Machine-learning estimates for materials that may not exist

[ML-DFT (r2SCAN)] amorphous Zr68Cu13Ni14Ta5 (remark: a learned potential made the glass; the modulus is about 15% above a fully relaxed glass's): modulus of elasticity = 72 GPa
[ML-r2SCAN+rVV10] amorphous W59O41 oxide (remark: a learned potential made the glass): modulus of elasticity = 37.8 GPa
[ML-r2SCAN+rVV10] amorphous indium-germanium-tellurium (41 at.% In, 28 at.% Ge and 31 at.% Te) (remark: a learned potential made the glass): modulus of elasticity = 40.2 GPa
[ML-r2SCAN+rVV10] amorphous Zn63Mg25W12 oxide (remark: a learned potential made the glass): modulus of elasticity = 90 GPa
[ML-r2SCAN+rVV10] a-Ge16.5Ti14.9Nb1.7O66.9 (remark: a learned potential made the glass): modulus of elasticity = 70 GPa
[ML-r2SCAN+rVV10] amorphous yttrium-nitrogen (64 at.% Y and 36 at.% N, density 2.321 g/cm³) (remark: a learned potential made the glass): modulus of elasticity = 85 GPa
[ML-r2SCAN+rVV10] a-Al12B10.4La9.3Si6.9O61.4 (remark: a learned potential made the glass): modulus of elasticity = 76 GPa
[ML-r2SCAN+rVV10] amorphous germanium-silicon-selenium (9 at.% Ge, 31 at.% Si and 60 at.% Se) (remark: a learned potential made the glass): modulus of elasticity = 17.4 GPa
[ML-r2SCAN+rVV10] amorphous Zr90Si5Al5 oxide (remark: a learned potential made the glass): modulus of elasticity = 138 GPa
[ML-r2SCAN+rVV10] a-Ti22.1La7.8Nb4.1O66 (remark: a learned potential made the glass): modulus of elasticity = 105 GPa
[ML-r2SCAN+rVV10] a-Ti23.4Ca14.9O61.7 (remark: a learned potential made the glass): modulus of elasticity = 97 GPa
[ML-r2SCAN+rVV10] a-In19.8Al13.8Ga3.6Si2.4O60.5 (remark: a learned potential made the glass): modulus of elasticity = 115 GPa
[ML-r2SCAN+rVV10] amorphous Bi38Mg29Hf17Ga16 oxide (remark: a learned potential made the glass): modulus of elasticity = 80 GPa
[ML-DFT (r2SCAN)] hafnium-zirconium-boron amorphous alloy (60 at.% Hf, 25 at.% Zr and 15 at.% B) (remark: a learned potential made the glass; the modulus is about 15% above a fully relaxed glass's): modulus of elasticity = 95 GPa
[ML-r2SCAN+rVV10] amorphous Ge47As21Se32 (remark: a learned potential made the glass): modulus of elasticity = 38.8 GPa
[ML-r2SCAN+rVV10] a-Te28.3Mg7.5O64.2 (remark: a learned potential made the glass): modulus of elasticity = 48.6 GPa